Estimated by a model fitted to DFT

At the estimated hybrid DFT (HSE06) level, vacancy-assisted diffusion of substitutional Si on O sites in anatase TiO2 (neutral charge state) shows a migration barrier of 2.32 eV.
According to estimated DFT (r2SCAN), vacancy-assisted diffusion of substitutional Nb on B sites in zinc-blende BAs (1+ charge state) has a migration barrier of 4.18 eV.
According to ML-hybrid DFT (HSE06), Bi migration by the vacancy mechanism in SiC (F-43m) (3C, on C's site, paired with a vacancy of C, charge -2) has a migration barrier of 4.67 eV.
According to ML-DFT (r2SCAN), vacancy-assisted diffusion of substitutional Pd on Ge sites in diamond-cubic Ge (neutral charge state) has a migration barrier of 0.94 eV.
At the ML-predicted DFT (r2SCAN) level, migration of the Y interstitial in diamond-cubic Si (1+ charge state) shows a migration barrier of 1.63 eV.
At the ML-estimated DFT (r2SCAN) level, migration of the Sc interstitial in zinc-blende GaAs (3+ charge state) shows a migration barrier of 1.45 eV.
According to estimated DFT (r2SCAN), migration of the Ti interstitial in wurtzite GaN (neutral charge state) has a migration barrier of 1.82 eV.
At the ML-predicted DFT (r2SCAN) level, vacancy-assisted diffusion of substitutional N on Te sites in zinc-blende CdTe (2+ charge state) shows a migration barrier of 1.39 eV.